cubic W$_{3}$Mn$_{3}$C (Fd$\bar{3}$m, no. 227) by ML-DFT (r2SCAN) => plasma energy in r2SCAN 1.70 eV
hexagonal Ba$_{2}$Sr$_{2}$ZrTe$_{6}$ (P6$_{3}$/mmc, no. 194), (21$\bar{3}$0)-oriented surface, from the bulk band edges by ML-DFT (r2SCAN) => ionization energy 3.89 eV
orthorhombic KGeNbO$_{5}$ (Pna2$_{1}$, no. 33) by ML-DFT (r2SCAN) => electronic permittivity by r2SCAN 3.53
solid solution of strontium in silver at a temperature of 450 K by ML-DFT (r2SCAN) => free energy of segregation to grain boundaries -0.97 eV